Neural-network predictions for known or invented materials (not calculations).

| compound | symmetry | functional | shear modulus μ [GPa] |
|---|---|---|---|
| orthorhombic O3Y | Cmcm, no. 63 | ML-r2SCAN+rVV10 | 54 |